According to ML-r2SCAN with HSE06 band edges, Ni4B3 on AlGaN2(0001) (remark: this method failed a lab check) has an n-type SBH of 2.16 eV.

According to ML-r2SCAN with HSE06 band edges, Ag3Sb on a 3C-SiC (100) substrate (remark: this method failed a lab check) has an n-type SBH of 0.41 eV.

According to ML-r2SCAN with HSE06 band edges, Fe3Pt on a Si (100) substrate, with In segregation (remark: this method failed a lab check) has an n-type SBH of 0.57 eV.

According to ML-r2SCAN with HSE06 band edges, TiZn3 on Ge(001) (remark: this method failed a lab check) has an n-type SBH of 0.45 eV.

At the ML-r2SCAN with HSE06 band edges level, Mo5Si3 on an InAlP2 (110) substrate (remark: this method failed a lab check) shows an n-type SBH of 0.97 eV.

At the ML-r2SCAN with HSE06 band edges level, Zr6FeAl2 on a SiGe (100) substrate (remark: this method failed a lab check) shows an n-type SBH of 0.45 eV.

At the ML-r2SCAN with HSE06 band edges level, LaPb3 on an AlGaAs2 (110) substrate (remark: this method failed a lab check) shows an n-type SBH of 0.95 eV.

According to ML-r2SCAN with HSE06 band edges, La2Sn5 on an O-terminated diamond (110) substrate (remark: this method failed a lab check) has an n-type SBH of 3.78 eV.

At the ML-r2SCAN with HSE06 band edges level, TiH2 on a 4H-SiC (000-1) substrate (remark: this method failed a lab check) shows an n-type SBH of 0.57 eV.

According to ML-r2SCAN with HSE06 band edges, Mo2N on AlGaN2(0001) (remark: this method failed a lab check) has an n-type SBH of 1.81 eV.

At the ML-r2SCAN with HSE06 band edges level, Ni3Ga on a GaN (0001) substrate (remark: this method failed a lab check) shows an n-type SBH of 1.35 eV.

At the ML-r2SCAN with HSE06 band edges level, WRh3 on InAlAs2(001) (remark: this method failed a lab check) shows an n-type SBH of 0.68 eV.

According to ML-r2SCAN with HSE06 band edges, Ga on 6H-SiC(0001) (remark: this method failed a lab check) has an n-type SBH of 1.09 eV.

At the ML-r2SCAN with HSE06 band edges level, HfW2 on an AlN (000-1) substrate (remark: this method failed a lab check) shows an n-type SBH of 1.15 eV.

According to ML-r2SCAN with HSE06 band edges, TiIr on InP(110) (remark: this method failed a lab check) has an n-type SBH of 0.23 eV.

According to ML-r2SCAN with HSE06 band edges, YGa6 on GaN(10-10) (remark: this method failed a lab check) has an n-type SBH of 0.85 eV.

At the ML-r2SCAN with HSE06 band edges level, ZrSi2 on a ZnO (0001) substrate (remark: this method failed a lab check) shows an n-type SBH of -0.80 eV.

According to ML-r2SCAN with HSE06 band edges, Pd3B on a c-BN (001) substrate (remark: this method failed a lab check) has an n-type SBH of 3.09 eV.

According to ML-r2SCAN with HSE06 band edges, ScGa3 on CdSe(10-10) (remark: this method failed a lab check) has an n-type SBH of -0.32 eV.

At the ML-r2SCAN with HSE06 band edges level, AuSn on H-terminated diamond(001) (remark: this method failed a lab check) shows an n-type SBH of 4.91 eV.

According to ML-r2SCAN with HSE06 band edges, W2B on AlGaSb2(001) (remark: this method failed a lab check) has an n-type SBH of 0.47 eV.

According to ML-r2SCAN with HSE06 band edges, TiB2 on a Si (111) substrate, with S segregation (remark: this method failed a lab check) has an n-type SBH of 0.40 eV.

At the ML-r2SCAN with HSE06 band edges level, VPt2 on a GaN (000-1) substrate (remark: this method failed a lab check) shows an n-type SBH of 0.96 eV.

At the ML-r2SCAN with HSE06 band edges level, ScZn on AlN(10-10) (remark: this method failed a lab check) shows an n-type SBH of 2.46 eV.

At the ML-r2SCAN with HSE06 band edges level, Y2In on Ge(111) (remark: this method failed a lab check) shows an n-type SBH of 0.40 eV.

At the ML-r2SCAN with HSE06 band edges level, ScPd on an AlN (10-10) substrate (remark: this method failed a lab check) shows an n-type SBH of 2.54 eV.

At the ML-r2SCAN with HSE06 band edges level, FeB4 on a SiGe (110) substrate (remark: this method failed a lab check) shows an n-type SBH of 0.65 eV.

At the ML-r2SCAN with HSE06 band edges level, Sr5Ge3 on 3C-SiC(110) (remark: this method failed a lab check) shows an n-type SBH of 0.67 eV.

According to ML-r2SCAN with HSE06 band edges, WRh3 on a Ge (100) substrate (remark: this method failed a lab check) has an n-type SBH of 0.62 eV.

At the ML-r2SCAN with HSE06 band edges level, Sc3CoC4 on a Ga2AsSb (001) substrate (remark: this method failed a lab check) shows an n-type SBH of -0.05 eV.

At the ML-r2SCAN with HSE06 band edges level, IrO2 on a CdS (0001) substrate (remark: this method failed a lab check) shows an n-type SBH of 0.62 eV.

At the ML-r2SCAN with HSE06 band edges level, Y2C on an AlP (001) substrate (remark: this method failed a lab check) shows an n-type SBH of 0.23 eV.